# Surrogate-model predictions for possibly hypothetical materials (not simulated directly)

When the CaHI homobilayer is calculated with ML-r2SCAN+rVV10 (remark: this method failed a lab check), the W_sep is 0.229 J m-2.
We ran ML-r2SCAN+rVV10 on Na4SrBr6 [Cmcm] and found that its ΔEf is -1.96 eV atom⁻¹.
We ran an ML model of the study of a defect (r2SCAN, against HSE06's band edges) on the point defect Au_i in Tl3ScO6 [Ia-3] (remark: further charges may be stable) and found that its defect formation energy for a midgap Fermi level, minimized over the allowed atomic chemical potentials is 1.76 eV.
When a-Mg2N2O7/InGaAs2 is calculated with ML-r2SCAN with hybrid band edges, after melting in r2SCAN (remark: this method failed a lab check), the electron tunneling barrier is 3.05 eV.
When the Co2NbAl(010) surface [Cmcm] is calculated with ML-r²SCAN, the workfunction is 4.61 eV.
We ran ML-r2SCAN+rVV10 on the AgIn3As2S2(201) surface [P-4m2] and found that its surface formation energy is 0.63 J m-2.
We ran ML-r²SCAN on non-crystalline Al22Mg17.3Sc7.5O36.7N16.5 (remark: a learned potential made the glass) and found that its ε(0) is 11.5.
When the (010) surface of Sc6Pt2O [P21/c] is calculated with ML-r²SCAN, the surface formation energy is 1.48 J m-2.
When amorphous Si76La24 oxide is calculated with ML-r2SCAN with HSE06's shift (remark: a learned potential made the glass; this method failed a lab check), the estimated optical gap E_opt from Tauc extrapolation is 6.56 eV.
When the Au29Bi3Ge4(001) surface [C2/m] is calculated with ML-RPBE, the H adsorption energy (RPBE) is 0.29 eV.
When FeIn2GeO6 [C2/c] is calculated with ML-r2SCAN+U, the K0 is 170 GPa.
When Hg3Cd4Se4S3 [I-4m2] is calculated with ML-r2SCAN+rVV10, the K0 is 57 GPa.
We ran ML-r2SCAN with HSE06 band edges on the point defect Vac_Se in SrSe3 [P-42_1m] (remark: further charges may be stable) and found that its trap level Et − Ev (+/0) is 0.29 eV.
When non-crystalline germanium-silicon-selenium (25 at.% Ge, 39 at.% Si and 36 at.% Se) is calculated with ML-r²SCAN (remark: a learned potential made the glass), the ε(0) is 12.8.
When the Ba2RuN4(100) surface [Pnma] is calculated with ML-r2SCAN+rVV10, the ionization energy is 3.33 eV.
We ran ML-r2SCAN+rVV10 with HSE06 band edges on Tl(0001) in contact with 4H-structured SiC(11−20) and found that its n-type SBH is 1.54 eV.